Compound  Symmetry  Theory  Remark  Result
amorphous Al38Hf38Zr18Si6 oxynitride with 40% N  -  ML-r2SCAN+rVV10  a learned potential made the glass  gravimetric density 6.53 g/cm3
P-3m1 neodymium oxide (0001)/C2/c calcium dialuminate (100) interface  -  ML-r2SCAN+rVV10  this method failed a lab check  separation work 1.31 J m-2
C6H12N2O2S  P-1  ML-r2SCAN+rVV10  -  estimated energy gap 3.82 eV
lithium titanium chromium nitride LiTi5Cr2N9  P6_3mc  ML-r²SCAN  -  ΔEf -1.42 eV/atom